Estimates for ideal, clean interfaces

Sm(0001) grown on Ga₂S₃(010) | ML-predicted r2SCAN+rVV10 (remark: this method failed a lab check: work of separation) | work of separation (WoS): 2.37 J m⁻²